At the ML-r2SCAN level, C16H13N3 in P3121 shows a low-frequency dielectric constant of 3.83.
At the ML-r2SCAN level, Al3Cu deposited on a-Al2O3, with 7 O/nm² at the interface (remark: a learned potential made the glass; this method failed a lab check) shows an EWF of 3.55 eV.
According to ML-r2SCAN, intermetallic YAg2Al in Fm-3m has a ρ(300 K) of 25.8 μΩ-cm.
According to ML-HSE06 + SOC, the SiGe (Ge fraction 0.5)/SiSn (Sn fraction 0.0625) heterojunction, (001) orientation, at the in-plane lattice constant of Ge (remark: this method failed a lab check) has a conduction band offset Ec(Si0.9375Sn0.0625) − Ec(Si0.5Ge0.5) of -0.30 eV.
At the ML-r2SCAN level, Sr8YCr3N12 in P63mc shows a shear elastic modulus of 42.2 GPa.
At the ML model of a dielectric-dependent hybrid + SOC level, the KTaO3/SrSnO3 heterojunction, (001) orientation, at the in-plane lattice constant of KTa0.75Nb0.25O3 (remark: this method failed a lab check) shows a conduction band offset Ec(SrSnO3) − Ec(KTaO3) of 0.29 eV.
According to ML-HSE06, SrCa2Ti6S12 (strontium calcium titanium sulfide) in P-6 has an estimated energy gap of 0.70 eV.
According to ML-r2SCAN+rVV10, C16H18Au2Cl2S2 in P21/c has a formation energy per atom of -0.06 eV/atom.
According to ML-r2SCAN, Li12Ca2Mn46Hg7 in P2/m has a formation energy per atom of 0.02 eV/atom.
At the ML-r2SCAN+rVV10 level, amorphous Hf57Ta43 oxide (remark: a learned potential made the glass) shows a Young's modulus (Y) of 124 GPa.
At the ML-r2SCAN+rVV10 with HSE06 band edges level, BaZrO3(110) grown on Cs2ZrCl6(110) shows a valence band offset Ev(BaZrO3) − Ev(Cs2ZrCl6) of 1.40 eV.
At the ML-r2SCAN+rVV10 level, the AtBa8P5 (100) surface in I-4 shows an E_vac − E_VBM of 3.03 eV.